Properties predicted by machine learning for possibly hypothetical materials (not first-principles results).

1. film of Cs2PbCl6(111) (Fm-3m) on MgGeP2(110) (I-42d): ML-r2SCAN+rVV10 with HSE06 band edges VBO (Cs2PbCl6 − MgGeP2) -1.78 eV
2. CoSn2WO6 [P63]: ML-HSE06 static dielectric constant ε_0 19.1
3. glassy (TiO2)0.551(Ta2O5)0.198(ZrO2)0.251: ML-r²SCAN (remark: a learned potential made the glass) static dielectric constant 24.3
4. K dissolved in Ta at 600 K: ML-r²SCAN segregation free energy at grain boundaries (ΔF_seg) -1.77 eV